Machine-learning estimates, not calculations

With ML-predicted r²SCAN+rVV10, we obtain for an IrSi(010) (Pnma)/TaSi₂(0001) (P6₄22) junction a work of separation of 3.79 J/m². Calculations on a Zn₂V₂O₇(110) (C2/m)/Bi₂O₂Se(101) (I4/mmm) junction with ML-predicted r²SCAN+rVV10 yield a work of separation of 0.44 J/m². Calculations on Pnma NdRhO3(100) on F-43m DyNiSb(110) with ML-predicted r²SCAN+rVV10 yield a work of separation of 2.78 J/m². With ML-predicted r²SCAN+rVV10, we obtain for a Ta₂Ni(101) (I4/mcm)/SrF₂(110) (Fm3̄m) junction (remark: this method failed a lab check: work of separation) a work of separation of 0.91 J/m². With ML-predicted r²SCAN+rVV10, we obtain for Pnma CoB(001) on Fm-3m ZrC(100) a work of separation of 3.15 J/m². With ML-predicted r²SCAN+rVV10, we obtain for a ThP(100) (Fm3̄m)/NbGa₃(001) (I4/mmm) junction a work of separation of 2.14 J/m². Calculations on a K(110) (Im3̄m)/ErMg(100) (Pm3̄m) junction with ML-predicted r²SCAN+rVV10 yield a work of separation of 0.72 J/m². With ML-predicted r²SCAN+rVV10, we obtain for a BaTiO₃(110) (P4mm)/LaRhO₃(100) (Pnma) junction a work of separation of 3.15 J/m². Calculations on Al₃Sc(111)/B-terminated aluminium diboride-structured MgB₂(101̄4) with ML-predicted r²SCAN+rVV10 (remark: this method has passed no lab check, and failed one on pairs that react) yield a work of separation of 1.94 J/m². With ML-predicted r²SCAN+rVV10, we obtain for a ZrTe(101̄1) (P6̄m2)/Ta₅Si₃(101) (I4/mcm) junction a work of separation of 3.43 J/m². With ML-predicted r²SCAN+rVV10, we obtain for an YGe₃(010) (Cmcm)/Ta₂Ni(211) (I4/mcm) junction a work of separation of 4.14 J/m². With ML-predicted r²SCAN+rVV10, we obtain for a Pd(100) (Fm3̄m)/KI(110) (Fm3̄m) junction (remark: this method failed a lab check: work of separation) a work of separation of 0.83 J/m². Calculations on a Ga(111) (Cmce)/Te(101̄0) (P3₁21) junction with ML-predicted r²SCAN+rVV10 (remark: this method failed a lab check: work of separation) yield a work of separation of 0.78 J/m². With ML-predicted r²SCAN+rVV10, we obtain for a Hf₂S(0001) (P6₃/mmc)/RuS₂(100) (Pa3̄) junction (remark: this method failed a lab check: work of separation) a work of separation of 3.62 J/m². Calculations on a TiB(001) (Pnma)/Ba₂Nb₅O₉(001) (P4/mmm) junction with ML-predicted r²SCAN+rVV10 yield a work of separation of 3.5 J/m². With ML-predicted r²SCAN+rVV10, we obtain for a NbAs(001) (I4₁md)/La₂BiO₂(103) (I4/mmm) junction a work of separation of 2.54 J/m².